ML-r²SCAN+rVV10 with HSE06 band edges predicts that oxygen on the arsenic site (O_{As}) in Al16Ga16NiSb16As16 (R3m, #160) (under the most favorable growth conditions for the defect) (remark: further charges may be stable) has a formation energy with Fermi level at valence band top (charge 0) of 3.12 eV.

ML-r²SCAN with HSE06 band edges predicts that indium on the phosphorus site (In_{P}) in Au3SnP7 (P2_1/m, #11) (under the most favorable growth conditions for the defect) (remark: further charges may be stable) has a formation energy with Fermi level at valence band top (charge 0) of 1.67 eV.

ML-r²SCAN with HSE06 band edges gives F on S's site in La2Cu2O2TeS (P4mm) (in the growth that favours it most) (remark: further charges may be stable) a formation energy with Fermi level at valence band top (charge 0) of 2.48 eV.

ML-r²SCAN with HSE06 band edges gives germanium on the silicon site (Ge_{Si}) in barium tetragermanate-type BaSi4O9 (P321, #150) (under the most favorable growth conditions for the defect) (remark: further charges may be stable) a formation energy with Fermi level at valence band top (charge 0) of 0.16 eV.

ML-r²SCAN with HSE06 band edges gives the oxygen self-interstitial (O_{i}) in Cd2Ge7O16 (P-4b2, #117) (under the most favorable growth conditions for the defect) (remark: further charges may be stable) a formation energy with Fermi level at valence band top (charge 0) of 2.86 eV.

ML-r²SCAN with HSE06 band edges gives La on Ti's site in La2Ti2O7 (Fd-3m) (in the growth that favours it most) (remark: further charges may be stable) a formation energy with Fermi level at valence band top (charge 0) of 2.85 eV.

ML-r²SCAN with HSE06 band edges gives neodymium on the germanium site in MgGe2 (P4_32_12, No. 96) (at the chemical potential limit most favorable to the defect) (remark: further charges may be stable) a formation energy with Fermi level at valence band top (charge 0) of 3.25 eV.

ML-r²SCAN+rVV10 with HSE06 band edges predicts that oxygen on the fluorine site (O_{F}) in Sc2CF2 (P-3m1, #164) (under the most favorable growth conditions for the defect) (remark: further charges may be stable) has a formation energy with Fermi level at valence band top (charge 0) of 1.44 eV.

ML-r²SCAN with HSE06 band edges gives gallium on the bismuth site (Ga_{Bi}) in Ba2LaBiO6 (C2/m, #12) (under the most favorable growth conditions for the defect) (remark: further charges may be stable) a formation energy with Fermi level at valence band top (charge 0) of 2.82 eV.

ML-r²SCAN with HSE06 band edges predicts that La on Y's site in Y5LaN6 (C2/m) (in the growth that favours it most) (remark: further charges may be stable) has a formation energy with Fermi level at valence band top (charge 0) of 0.27 eV.

ML-r²SCAN+rVV10 with HSE06 band edges predicts that indium on the zirconium site (In_{Zr}) in β-ZrNBr (under the most favorable growth conditions for the defect) (remark: further charges may be stable) has a formation energy with Fermi level at valence band top (charge 0) of 2.60 eV.

ML-r²SCAN with HSE06 band edges predicts that the silver interstitial (Ag_{i}) in Pr5Si2O8(SeO3)3F (P-1, #2) (under the most favorable growth conditions for the defect) (remark: further charges may be stable) has a formation energy with Fermi level at valence band top (charge 0) of 3.12 eV.